Estimated by a model fitted to DFT

| Formula | Symmetry | Case | Functional | Result |
|---|---|---|---|---|
| α-aluminium oxide | - | nearest-neighbor Cd(Al)–O(i) pair | surrogate HSE06 | binding energy of the complex (p-type limit, EF = Ev, positive = bound) 0.27 eV |
| h-boron nitride | - | nearest-neighbor K(B)–N(B) pair | surrogate HSE06 | binding energy of the complex ((K(B)-N(B))^-2 from K(B)^-2 + N(B)^0, positive = bound) 1.56 eV |
| silicon-I | - | nearest-neighbor Te(Si)–Cr(i) pair | estimated HSE06 | binding energy of the complex ((Te(Si)-Cr(i))^+2 from Te(Si)^+1 + Cr(i)^+1, positive = bound) 0.17 eV |
| alpha-quartz silicon dioxide | P3_221 | nearest-neighbor Na(Si)–F(i) pair | estimated HSE06 | binding energy of the complex ((Na(Si)-F(i))^-3 from Na(Si)^-2 + F(i)^-1, positive = bound) -0.21 eV |
| monoclinic HfO2 | P21/c | Re on Hf's site next to Sn on Hf's site | estimated HSE06 | binding energy of the complex ((Re(Hf)-Sn(Hf))^-3 from Re(Hf)^-1 + Sn(Hf)^-2, positive = bound) -0.19 eV |
| zinc-blende silicon carbide | - | nearest-neighbor N(C)–F(i) pair | ML-predicted HSE06 | binding energy of the complex (p-type limit, EF = Ev, positive = bound) -0.24 eV |
| HfZrO4 | Pc | Ga on O's site next to Sc on Hf's site, an ordered alloy | surrogate HSE06 | binding energy of the complex (Fermi level at the host's own trapped hole's level, positive = bound) 1.04 eV |
| wurtzite GaN | P63mc | Sc on Ga's site next to Y on Ga's site | surrogate HSE06 | binding energy of the complex (EF = Ev + Eg/2, positive = bound) 0 eV |
| hafnium orthosilicate | I4_1/amd | nearest-neighbor C(Hf)–Zn(Si) pair | ML-estimated HSE06 | binding energy of the complex (n-type limit, EF = Ec, positive = bound) -1.6 eV |
| 2H-MoS2 | P63/mmc | Ge on Mo's site next to Re on Mo's site | ML-HSE06 | binding energy of the complex (p-type limit, EF = Ev, positive = bound) 0.09 eV |
| bixbyite indium sesquioxide | - | Sc on the In site paired with a vanadium interstitial | ML-predicted HSE06 | binding energy of the complex ((Sc(In)-vanadium(i))^+2 from Sc(In)^0 + vanadium(i)^+2, positive = bound) 0.25 eV |
| diamond-cubic Ge | Fd-3m | interstitial O next to interstitial O | ML-predicted HSE06 | binding energy of the complex (p-type limit, EF = Ev, positive = bound) 0.6 eV |
| wurtzite aluminum nitride | - | nearest-neighbor In(Al)–Sc(Al) pair | ML-HSE06 | binding energy of the complex ((In(Al)-Sc(Al))^0 from In(Al)^0 + Sc(Al)^0, positive = bound) -0.04 eV |
| baddeleyite (zirconium oxide) | - | Ga on the Zr site paired with a vanadium interstitial | ML-HSE06 | binding energy of the complex ((Ga(Zr)-vanadium(i))^-1 from Ga(Zr)^-1 + vanadium(i)^0, positive = bound) 0.68 eV |
| ZB indium(III) phosphide | - | nearest-neighbor As(In)–Te(P) pair | ML-estimated HSE06 | binding energy of the complex ((As(In)-Te(P))^+3 from As(In)^+2 + Te(P)^+1, positive = bound) -0.77 eV |
| B4 zinc(II) oxide | - | nearest-neighbor Si(Zn)–Te(O) pair | ML-HSE06 | binding energy of the complex (p-type limit, EF = Ev, positive = bound) -0.86 eV |
| zinc-blende GaAs | F-43m | Nb on Ga's site next to O on As's site | surrogate HSE06 | binding energy of the complex ((Nb(Ga)-O(As))^-1 from Nb(Ga)^0 + O(As)^-1, positive = bound) 0.89 eV |
| 2H-tungsten disulphide | P6_3/mmc | nearest-neighbor Fe(W)–Y(W) pair | ML-predicted HSE06 | binding energy of the complex ((Fe(W)-Y(W))^0 from Fe(W)^0 + Y(W)^0, positive = bound) 0.42 eV |
| rhombohedral lanthanum aluminum oxide | - | nearest-neighbor Sc(La)–Va(O) pair | ML-estimated HSE06 | binding energy of the complex ((Sc(La)-Va(O))^+1 from Sc(La)^0 + Va(O)^+1, positive = bound) 0.18 eV |
| β-silicon nitride | P6_3/m | nearest-neighbor Al(Si)–Na(i) pair | ML-HSE06 | binding energy of the complex ((Al(Si)-Na(i))^-2 from Al(Si)^-1 + Na(i)^-1, positive = bound) -0.21 eV |
| alpha-SnO | P4/nmm | P on O's site next to Zn on Sn's site | ML-predicted HSE06 | binding energy of the complex (neutral pair from neutral constituents, positive = bound) 0.73 eV |
| periclase (magnesia) | - | nearest-neighbor Na(Mg)–S(O) pair | surrogate HSE06 | binding energy of the complex ((Na(Mg)-S(O))^+1 from Na(Mg)^-1 + S(O)^+2, positive = bound) 1.33 eV |
| ceria (cerium(IV) oxide) | - | nearest-neighbor In(Ce)–Cl(i) pair | estimated HSE06 | binding energy of the complex (neutral pair from neutral constituents, positive = bound) 2.8 eV |
| dicopper oxide | Pn-3m | nearest-neighbor Te(O)–Li(i) pair | surrogate HSE06 | binding energy of the complex ((Te(O)-Li(i))^+1 from Te(O)^0 + Li(i)^+1, positive = bound) 0.34 eV |
| cubic gallium(III) phosphide | - | nearest-neighbor N(P)–Se(P) pair | estimated HSE06 | binding energy of the complex (neutral pair from neutral constituents, positive = bound) 0.04 eV |
| cubic boron arsenide | - | nearest-neighbor Ca(B)–Sr(B) pair | ML-predicted HSE06 | binding energy of the complex (n-type limit, EF = Ec, positive = bound) -0.21 eV |
| carbon | Fd-3m | nearest-neighbor B(C)–H(i) pair | ML-estimated HSE06 | binding energy of the complex ((B(C)-H(i))^-1 from B(C)^-1 + H(i)^0, positive = bound) -0.21 eV |
| rutile titania | P4_2/mnm | nearest-neighbor Al(Ti)–Sb(Ti) pair | surrogate HSE06 | binding energy of the complex (Fermi level at the host's own trapped hole's level, positive = bound) 0.05 eV |
| InGaZnO4 | P2/m | Ge on Zn's site next to Re on In's site, an ordered alloy | ML-estimated HSE06 | binding energy of the complex (neutral pair from neutral constituents, positive = bound) 0.02 eV |
| cubic yttrium(III) oxide | - | nearest-neighbor P(O)–Sn(Y) pair | ML-estimated HSE06 | binding energy of the complex ((P(O)-Sn(Y))^-2 from P(O)^-1 + Sn(Y)^-1, positive = bound) 0.71 eV |
| α-quartz germanium oxide | P3_121 | nearest-neighbor La(Ge)–Sr(Ge) pair | ML-estimated HSE06 | binding energy of the complex ((La(Ge)-Sr(Ge))^-2 from La(Ge)^-1 + Sr(Ge)^-1, positive = bound) 0.48 eV |
| zinc-blende ZnS | F-43m | nearest-neighbor Na(Zn)–Te(S) pair | estimated HSE06 | binding energy of the complex (neutral pair from neutral constituents, positive = bound) 0.96 eV |